ML-DFT-r2SCAN gives Ta3Si/a-Al2O3 (remark: a learned potential made the glass) a W_sep (unrelaxed) of 2.00 J/m2. ML-DFT-r2SCAN predicts that crystalline PtZn/a-HfO2 (remark: a learned potential made the glass) has a W_sep (unrelaxed) of 1.38 J/m2.